# Surrogate-model predictions for materials that may not exist (not first-principles results)

Formula  Symmetry  Case  Method  Remark  Result
rhodium(001) coating on molybdenum disilicide-structured tungsten disilicide (101)  -  -  ML-r2SCAN+rVV10  this method failed a lab check  ideal work of separation (W_sep) 5.06 J/m2
NbPd5Ir2  I4/mmm, No. 139  -  ML-r2SCAN meta-GGA  -  bulk modulus B0 239 GPa
SmCo9Si2  I41/amd, No. 141  -  ML-r2SCAN meta-GGA  -  ωp 2.54 eV
Pm-3m ZrRh3(111) on Fm-3m RbF(100)  -  -  ML-r2SCAN+rVV10 with HSE06 band edges  this method failed a lab check  Schottky barrier height for electrons 1.39 eV
monolayer MoSi2N4 on Cu(110)  -  -  ML-r2SCAN+rVV10 with HSE06 band edges  this method failed a lab check  Schottky barrier height for electrons 0.00 eV
LiTa3O8  C2/c, No. 15  point defect H(i)  ML-DD-RSH-CAM  further charges may be stable  (+1/0) thermodynamic transition level above the valence band edge 5.54 eV
ScSbO3  R-3, No. 148  temperature: 300  ML-r2SCAN+rVV10  -  isotopically pure average lattice thermal conductivity at 300 K (r2SCAN, BTE) 14.0 W m⁻¹ K⁻¹
In0.9375Ga0.0625As/In0.4375Al0.1875Ga0.375As0.6875Sb0.3125 heterojunction, coherently strained to (001)-oriented In0.75Al0.25As  -  -  ML-HSE06 + SOC  this method failed a lab check  ΔEc (second layer relative to the first layer) 0.48 eV
ScMg5Ga6  Immm, No. 71  (013)-oriented surface  ML-r2SCAN meta-GGA  -  adsorption energy E_ads of H at the r2SCAN level -0.24 eV
InAs0.625P0.375/Al0.5Ga0.5As0.25Sb0.75 heterojunction, coherently strained to (001)-oriented InP  -  -  ML-HSE06 + SOC  this method failed a lab check  ΔEc (second layer relative to the first layer) 0.99 eV
Ni3IrO4  Pm-3m, No. 221  (100)-oriented surface  ML-r2SCAN meta-GGA  -  specific surface energy 0.99 J/m2
copper(110)/SrMg2N2(0001) interface  -  -  ML-r2SCAN+rVV10 with HSE06 band edges  this method failed a lab check  Schottky barrier height for electrons 1.55 eV
c-BN(110) contacted by FeNi3  -  -  ML-r2SCAN with HSE06 band edges  this method failed a lab check  Schottky barrier height for electrons 3.04 eV
Ba3ScInSb4  Cc, No. 9  (100)-oriented surface  ML-r2SCAN meta-GGA  -  specific surface energy 0.45 J/m2
Sb  R-3m  dilute Ru solute  ML-r2SCAN+rVV10  -  E_sol relative to the pure solute element 1.32 eV
Y4NiHf2O7  P3, No. 143  -  ML-r2SCAN meta-GGA  -  E_f -3.15 eV per atom
Ga7BN8  Cm  Si on Ga's site  an ML model of the study of a defect (r2SCAN, against HSE06's band edges)  further charges may be stable  E_f(defect) at EF = (EV + EC)/2 for the most favorable chemical potentials -0.73 eV
Ba4MnSbO8  Cmmm, No. 65  -  ML-HSE06 hybrid DFT  -  optical permittivity ε_opt 4.04
Ni(001) on MoSi2(110) (molybdenum disilicide structure)  -  -  ML-r2SCAN+rVV10  this method failed a lab check  ideal work of separation (W_sep) 4.70 J/m2
CaZrN2  P4/nmm, No. 129  (101)-oriented surface, from the bulk band edges  ML-r2SCAN meta-GGA  -  IP 3.36 eV
BaTiO3/K0.5Ag0.5TaO3 on La0.5Y0.5ScO3(001)  -  -  an ML model of a dielectric-dependent hybrid + SOC  this method failed a lab check  ΔEv (first layer relative to the second layer) 0.13 eV
amorphous Ga19As13Mo27Se41  -  -  an ML model of a learned potential  -  mass density ρm 4.73 g/cm3
amorphous Ge70Ca16Al14 oxide  -  -  ML-r2SCAN+rVV10  a learned potential made the glass  material density 3.88 g/cm3
K6Pd3Br4Cl8  Amm2  S on Cl's site  an ML model of the study of a defect (r2SCAN+rVV10, against HSE06's band edges)  further charges may be stable  E_f(defect) at EF = (EV + EC)/2 for the most favorable chemical potentials 2.23 eV
argon(111)/hexagonal molybdenum ditelluride (0001) heterostructure  -  -  ML-r2SCAN+rVV10 with HSE06 band edges  -  ΔEv (film relative to the substrate) -5.95 eV
orthorhombic calcium metaplumbate  -  (001)-oriented surface, from the bulk band edges  ML-HSE06 hybrid DFT  -  IP 6.85 eV
O-terminated diamond(110) contacted by Nb3Te  -  -  ML-r2SCAN with HSE06 band edges  this method failed a lab check  Schottky barrier height for electrons 3.54 eV
Cs10RaFe8As4O26  P2  -  ML-r2SCAN+U and HSE06  -  static relative permittivity 9.3
Sr2NiIr6O15  P31m, No. 157  -  ML-r2SCAN meta-GGA  -  bulk modulus B0 100 GPa
melt-quenched amorphous W-Si-Zr (19 at.% Si and 4 at.% Zr, balance W)  -  -  ML-r2SCAN meta-GGA  a learned potential made the glass  material density 15.84 g/cm3
Zr9Te2AuC3  P2/m, No. 10  -  ML-HSE06 hybrid DFT  -  estimated energy band gap 0.00 eV
Nb2Co2SiMo2Pt4  Fddd, No. 70  (001)-oriented surface  ML-RPBE  -  E_ads of CH3 (RPBE) 0.47 eV